* La2ThS5 in Pnma, orthorhombic: ML-DFT-r2SCAN elastic constant (C11) 119 GPa
* SmMg2Ru6Pt3Rh10 in Pnma, orthorhombic: ML-DFT-r2SCAN elastic constant (C11) 389 GPa
* Zr4Ir3Au in Imm2, orthorhombic: ML-DFT-r2SCAN elastic constant (C11) 228 GPa
* SrAl2B4Pd2 in Pmn2_1, orthorhombic: ML-DFT-r2SCAN elastic constant (C11) 248 GPa
* Y2Ga in Pnma, orthorhombic: ML-DFT-r2SCAN elastic constant (C11) 89 GPa
* ScTi7Co8Pt8Au8 in Pmmm, orthorhombic: ML-DFT-r2SCAN elastic constant (C11) 265 GPa
* Mg3ZnSi2O8 in P2_1/c, monoclinic: ML-r²SCAN+U elastic constant (C11) 230 GPa
* SrMg2VSnO7 in P21/m: ML-DFT-r2SCAN elastic constant (C11) 242 GPa
* Ta6RhIr in Cmmm: ML-DFT-r2SCAN elastic constant (C11) 409 GPa
* SrPd5Ge2 in Immm: ML-DFT-r2SCAN elastic constant (C11) 164 GPa
* CrMnNi2 in I-4m2: ML-DFT-r2SCAN elastic constant (C11) 223 GPa
* C28H22Cd3O20As4 in P-1: ML-r²SCAN+rVV10 elastic constant (C11) 43 GPa